Estimated by a model fitted to DFT

As on Si's site next to interstitial Li in 4H-SiC was studied in surrogate HSE06, where its binding energy (positive if they attract) (Fermi level at the conduction band's bottom) equals 0.98 eV.
A complex of the V_Al defect and Cl at an interstitial site at nearest-neighbour separation in wurtzite AlN (P63mc) was studied in surrogate HSE06, where its stabilization energy of the pair in v_Al(-1) + Cl_i(+1) → v_Al–Cl_i(0) equals 3.82 eV.
Within surrogate HSE06, the Bi_Ge-Be_i pair in Ge-I is found to have an equilibrium binding energy at the conduction band's bottom of 0.44 eV.
Within ML-HSE06, Na on Si's site next to a vacancy of Hf in hafnon, HfSiO4 is found to have an energy gain upon Na_Si(+1) + v_Hf(0) → Na_Si–v_Hf(+1) of 3.55 eV.
A complex of iron substituting for indium and a fluorine atom at an interstitial site in zinc-blende InP was studied in estimated HSE06, where its neutral-state association energy equals 0.45 eV.
F on O's site next to interstitial C in α-Al2O3 was studied in estimated HSE06, where its pair binding energy at total charge +1 equals 0.47 eV.
Within ML-estimated HSE06, Mo at an In site paired with a Ta atom occupying an In site in bixbyite In2O3 (Ia-3) is found to have a binding energy (positive if they attract) (Mo_In(+3) + Ta_In(+2) → Mo_In–Ta_In(+5)) of -1.78 eV.
Within ML-HSE06, Fe on Ga's site next to Hf on Ga's site in monoclinic Ga2O3 is found to have a binding energy (positive if they attract) (Fe_Ga(-1) + Hf_Ga(+1) → Fe_Ga–Hf_Ga(0)) of 0.61 eV.
The 1NN complex of one Al atom in place of a host B atom with substitutional La on the B site in zinc-blende BAs was studied in ML-estimated HSE06, where its reaction energy gain for Al_B(0) + La_B(0) → Al_B–La_B(0) equals -0.06 eV.
Si at a site normally held by C and one B atom in place of a host C atom on neighbouring sites in diamond was studied in surrogate HSE06, where its binding energy of the complex formed via B_C(-1) + Si_C(0) + 2 h⁺ → B_C–Si_C(+1) equals 0.58 eV.
The F-on-O substitution directly beside the P-on-O substitution in cubic Sc2O3 was studied in ML-HSE06, where its binding energy (positive if they attract) (F_O(+1) + P_O(+1) → F_O–P_O(+2)) equals 0.09 eV.
Within ML-predicted HSE06, an Ag_Si substitution paired with a Li interstitial in silicon is found to have a defect-pair binding energy for Ag_Si(-2) + Li_i(+1) → Ag_Si–Li_i(-1) of 1.2 eV.
Within ML-predicted HSE06, Ge on Zr's site next to Li on Zr's site in HfZrO4 (Pc) (an ordered alloy) is found to have a stabilization energy of the pair in Ge_Zr(0) + Li_Zr(0) → Ge_Zr–Li_Zr(0) of 0.76 eV.
Within surrogate HSE06, the Al interstitial in the first coordination shell of one Al atom in an interstitial position in rhombohedral LaAlO3 (R-3c) is found to have a binding energy for Al_i(+3) + Al_i(+3) → Al_i–Al_i(+6) of -1.42 eV.
Interstitial Fe next to interstitial H in alpha-quartz SiO2 was studied in estimated HSE06, where its charge-conserving binding energy for Fe_i(0) + H_i(+1) → Fe_i–H_i(+1) equals 0.91 eV.
The Ga_N-P_Si complex in sinoite (Si2N2O) was studied in ML-estimated HSE06, where its binding energy (positive if they attract) (between neutral defects) equals 3.47 eV.
Within surrogate HSE06, the Sc_Ga substitutional defect with substitutional Cl on the P site as its nearest neighbour in zinc-blende GaP is found to have a complex binding energy for total charge +1 of 0.4 eV.
The Al_La-C_O pair in hexagonal La2O3 was studied in ML-estimated HSE06, where its stabilization energy of the pair in Al_La(0) + C_O(+6) → Al_La–C_O(+6) equals 1.64 eV.
Within surrogate HSE06, a single N vacancy adjacent to Zn at a site normally held by Si in beta-Si3N4 (P63/m) is found to have a pair binding energy (Zn_Si(-1) + v_N(+3) → Zn_Si–v_N(+2)) of 3.1 eV.
Within ML-predicted HSE06, the 1NN complex of substitutional K on the Be site with Sc substituting for Be in wurtzite BeO (P63mc) is found to have a stabilization energy of the pair in K_Be(-1) + Sc_Be(-1) → K_Be–Sc_Be(-2) of 0.24 eV.
A nearest-neighbor pair of an extra, interstitial oxygen atom and a C_Zr substitution in m-ZrO2 was studied in ML-HSE06, where its binding energy evaluated at the conduction band's bottom equals -0.47 eV.
Within ML-predicted HSE06, the Cl_O-Si_O complex in wurtzite ZnO (P63mc) is found to have a defect-pair binding energy for Cl_O(+1) + Si_O(0) → Cl_O–Si_O(+1) of 0.17 eV.
C occupying one Ge site adjacent to Ga on the Si sublattice in zinc-blende SiGe (an ordered alloy) was studied in ML-predicted HSE06, where its energy lowering upon pairing, C_Ge(0) + Ga_Si(-1) → C_Ge–Ga_Si(-1) equals 0.35 eV.
Within ML-estimated HSE06, Nb occupying one Ti site with Ta occupying one Ti site as its nearest neighbour in anatase TiO2 (I41/amd) is found to have a binding energy with pair and constituents neutral of -0.11 eV.
Within ML-estimated HSE06, a nearest-neighbor pair of a S_Te substitution and substitutional boron on the zinc sublattice in zinc-blende ZnTe is found to have a binding energy associated with B_Zn(-1) + S_Te(0) → B_Zn–S_Te(-1) of 0.22 eV.
Within ML-estimated HSE06, the 1NN complex of the C interstitial with In occupying one Ga site in wurtzite GaN (P63mc) is found to have a binding energy of the complex formed via In_Ga(0) + C_i(0) → In_Ga–C_i(0) of 0.06 eV.
Within ML-HSE06, interstitial Ga and the Mn_i defect side by side in GaSb-I is found to have a binding energy (positive if they attract) (between neutral defects) of 0.55 eV.
Within ML-HSE06, the nearest-neighbour configuration of Si on the O sublattice and an interstitial Na atom in monoclinic HfO2 is found to have a complex binding energy with E_F at the conduction band's bottom of 0.51 eV.
A complex of an Al_W substitution and substitutional manganese on the tungsten sublattice in bulk 2H-WS2 was studied in ML-HSE06, where its defect-pair binding energy for Al_W(-1) + Mn_W(+1) → Al_W–Mn_W(0) equals 0.5 eV.
The nearest-neighbour pair of the Ga-on-Mg substitution and I at a site normally held by O in B1 MgO was studied in ML-predicted HSE06, where its neutral-state association energy equals 2.46 eV.
Within ML-estimated HSE06, a complex of O at an As site and Se on the As site in zinc-blende GaAs is found to have a pair binding energy at total charge 0 of 0.71 eV.
Substitutional Ba on the W sublattice paired with interstitial H in 2H-WSe2 was studied in ML-predicted HSE06, where its association energy for Ba_W(-1) + H_i(+1) → Ba_W–H_i(0) equals 1 eV.